Formula & Functional & Remark & Ideal work of separation [J m⁻²] \\
\hline
Pm-3m ScPt3(110) on Pm-3m Ti3AlC(100) & ML-r2SCAN+rVV10 & this method failed a lab check & 4.50 \\
F-43m InSb(110) on P63mc CdS(10-10), fit 4 & ML-r2SCAN+rVV10 & this method failed a lab check & 0.47 \\
monoclinic BiVO$_4$ (010)/InI (010) interface & ML-r2SCAN+rVV10 & this method failed a lab check & 0.38 \\
MoB$_2$ (01-12)/Ba$_2$ZrO$_4$ (001) interface & ML-r2SCAN+rVV10 & this method failed a lab check & 1.50 \\
orthorhombic Ag₂BaSnSe₄(001)/cubic germanium telluride (100) interface & ML-r2SCAN+rVV10 & this method failed a lab check & 0.44 \\
Ge (110)/PdS (101) interface, lattice match 2 & ML-r2SCAN+rVV10 & this method failed a lab check & 1.72 \\
ErSb (100)/Mg$_2$NF (101) interface & ML-r2SCAN+rVV10 & this method failed a lab check & 0.82 \\
Cu (111)/Rb$_2$Se (111) interface & ML-r2SCAN+rVV10 & this method failed a lab check & 0.43 \\
cubic cesium hexachloroplatinate (100)/trigonal SrMg₂As₂(10-11) interface & ML-r2SCAN+rVV10 & this method failed a lab check & 0.20 \\
YNi$_2$ (111)/CuInS$_2$ (101) interface & ML-r2SCAN+rVV10 & this method failed a lab check & 2.84 \\
Ag$_2$SiS$_3$ (10-1)/Ge (111) interface & ML-r2SCAN+rVV10 & this method failed a lab check & 1.04 \\
ZnIn$_2$Te$_4$ (100)/SrS (100) interface & ML-r2SCAN+rVV10 & this method failed a lab check & 0.20 \\
C2/c CaAl4O7(100) on Cmcm BaZnOS(010) & ML-r2SCAN+rVV10 & this method failed a lab check & 0.65 \\
Pt (100)/NbRu (111) interface & ML-r2SCAN+rVV10 & this method failed a lab check & 5.58 \\
rhombohedral BaTiO$_3$ (11-20)/SrCaGe (100) interface & ML-r2SCAN+rVV10 & this method failed a lab check & 1.07 \\
Ti$_2$AlC (0001)/MnTe (0001) interface & ML-r2SCAN+rVV10 & this method failed a lab check & 2.55 \\
orthorhombic Ge₂ON₂(100)/rhombohedral barium hexafluorostannate (01-12) interface & ML-r2SCAN+rVV10 & this method failed a lab check & 1.67 \\
cubic GeTe (110)/Cu$_3$Al (001) interface & ML-r2SCAN+rVV10 & this method failed a lab check & 1.40 \\
F-43m AlP(100) on Cmc21 Si2N2O(110) & ML-r2SCAN+rVV10 & this method failed a lab check & 2.02 \\
Mg$_3$P$_2$O$_8$ (011)/Si (100) interface & ML-r2SCAN+rVV10 & this method failed a lab check & 0.68 \\
KNbO$_3$ (010)/GaP (110) interface & ML-r2SCAN+rVV10 & this method failed a lab check & 1.09 \\
Nb$_2$B$_3$ (010)/SnO$_2$ (100) interface & ML-r2SCAN+rVV10 & this method failed a lab check & 3.72 \\
Ti$_3$SiC$_2$ (0001)/cubic GeTe (110) interface & ML-r2SCAN+rVV10 & this method failed a lab check & 3.09 \\
Ca$_2$Ge (100)/hexagonal MoTe$_2$ (0001) interface, lattice match 2 & ML-r2SCAN+rVV10 & this method failed a lab check & 0.60 \\